# Properties predicted by machine learning for real and hypothetical materials

compound; method; remark; estimated Tauc gap [eV]
amorphous Al2O3-SrO (molar ratio 66.7:33.3); ML-r²SCAN with HSE06's shift; "a learned potential made the glass; this method failed a lab check"; 5.40